SrTi2Si2O10 in Pm by ML-r2SCAN (remark: without LO-TO splitting) -> ω$_{max}$(Γ) 1166 cm-1
BaZn4S5 in P3m1 by ML-r2SCAN (remark: without LO-TO splitting) -> ω$_{max}$(Γ) 374 cm-1
ZrScTiBe$_4$Sb$_4$ in I$\bar{4}$2m by ML-r2SCAN (remark: without LO-TO splitting) -> ω$_{max}$(Γ) 518 cm-1
CdThMo$_3$O$_{12}$ in P6$_3$/m by ML-r2SCAN (remark: without LO-TO splitting) -> ω$_{max}$(Γ) 992 cm-1
Ag$_3$Mn$_3$TiSe$_8$ in R$\bar{3}$m by ML-r2SCAN (remark: without LO-TO splitting) -> ω$_{max}$(Γ) 241 cm-1
NiPd$_3$As$_4$ in P2$_1$/m by ML-r2SCAN (remark: without LO-TO splitting) -> ω$_{max}$(Γ) 260 cm-1
MnS6F2 in C2/m by ML-r2SCAN+rVV10 (remark: without LO-TO splitting) -> ω$_{max}$(Γ) 521 cm-1
NaAg$_3$Sc$_4$S$_8$ in C2 by ML-r2SCAN+rVV10 (remark: without LO-TO splitting) -> ω$_{max}$(Γ) 343 cm-1
SrZrMgBi$_2$ in Cmc2$_1$ by ML-r2SCAN+rVV10 (remark: without LO-TO splitting) -> ω$_{max}$(Γ) 249 cm-1
K$_2$LiGaAs$_2$ in Ibam by ML-HSEsol (remark: without LO-TO splitting) -> ω$_{max}$(Γ) 327 cm-1
BaCa$_3$P$_2$O$_9$ in Imm2 by ML-HSE06 (remark: without LO-TO splitting) -> ω$_{max}$(Γ) 1086 cm-1
NaBi3Se5 in C2/m by ML-r2SCAN+rVV10 (remark: without LO-TO splitting) -> ω$_{max}$(Γ) 206 cm-1
PbGa$_2$I$_8$ in C2/m by ML-r2SCAN+rVV10 (remark: without LO-TO splitting) -> ω$_{max}$(Γ) 229 cm-1
LaYCu$_4$ in Immm by ML-r2SCAN (remark: without LO-TO splitting) -> ω$_{max}$(Γ) 204 cm-1
HfZr$_2$Se$_4$ in C2/m by ML-r2SCAN (remark: without LO-TO splitting) -> ω$_{max}$(Γ) 260 cm-1
CsNa$_3$Li$_{12}$Zr$_4$O$_{16}$ in I4/m by ML-r2SCAN (remark: without LO-TO splitting) -> ω$_{max}$(Γ) 716 cm-1
HgY$_2$F$_8$ in P2$_1$/c by ML-r2SCAN+U (remark: without LO-TO splitting) -> ω$_{max}$(Γ) 500 cm-1
CaSnWO$_6$ in P4$_2$nm by ML-r2SCAN+U (remark: without LO-TO splitting) -> ω$_{max}$(Γ) 861 cm-1
Li3AsBr3O in R3m, No. 160 by ML-r2SCAN (remark: without LO-TO splitting) -> ω$_{max}$(Γ) 986 cm-1
BaSrSi3O8 in P21/c by ML-r2SCAN (remark: without LO-TO splitting) -> ω$_{max}$(Γ) 1126 cm-1
CuCr$_2$O$_7$ in C2/c by ML-r2SCAN+U (remark: without LO-TO splitting) -> ω$_{max}$(Γ) 1045 cm-1
Ce2In2Mo3O10 in P4/mmm by ML-r2SCAN (remark: without LO-TO splitting) -> ω$_{max}$(Γ) 699 cm-1
BaMo$_3$O$_{10}$ in P2$_1$/c by ML-r2SCANh (remark: without LO-TO splitting) -> ω$_{max}$(Γ) 1002 cm-1
Pu$_2$CuHgPbC$_2$O$_{14}$ in Pm by ML-r2SCAN (remark: without LO-TO splitting) -> ω$_{max}$(Γ) 1442 cm-1